All results below come from a machine-learned surrogate that estimates what the named method would give; none is a calculation or measurement. Some random noise has been added.

The surrogate r2SCAN functional places the work of separation (relaxed, with the impurity staying on whichever surface gives the lower energy) for an overlayer of Ga(010) on TaB(111) (CrB structure) with O at 0.81 monolayer coverage at the buried interface (remark: not checked against measurements) at about 1.2 J/m2.
Going by surrogate HSE06, the neutral-pair binding energy for a pair of adjacent defects in Si comprising a single S interstitial and substitutional N on the Si site should be 2.38 eV.
For the Be_Ge substitutional defect directly beside a single Hf interstitial in Ge, the surrogate HSE06 pair stabilization energy (energy saved by combining two neutral defects into a neutral complex) is 1.63 eV.
Applied to monoclinic HfO2 containing one Bi atom in place of a host O atom and Nb at an interstitial site as nearest neighbours, surrogate HSE06 gives the defect binding energy (pair and separate parts all uncharged, positive means bound) as 2.85 eV.
Evaluating the segregation energy (energy change on moving the dopant from inside the semiconductor to its most stable interface site) for GdSi on Ge(110) with a single Bi atom replacing Ge at the interface (remark: an idealized interface) with surrogate r2SCAN gives -1.99 eV.
The surrogate HSE06 data give the defect-pair binding energy for the first-neighbour pair formed by In on the Ge sublattice and one Hf atom in an interstitial position in Ge (Fd-3m) (remark: all defects neutral) as about 1.2 eV.
Note on interstitial Fe at the boundary between Si(111) and a film of CrGe (remark: an idealized interface): segregation energy (best interface site versus semiconductor bulk, negative values favour pile-up) with surrogate r2SCAN is -2.4 eV.
